Calculated results with some random noise added

| compound | case | functional | binding energy of the complex formed via Ga_Si(-1) + Ga_Si(-1) → Ga_Si–Ga_Si(-2) [eV] |
|---|---|---|---|
| silicon | nearest-neighbor pair of a Ga_Si substitution and substitutional Ga on the Si sublattice | approximate HSE06 | -0.37 |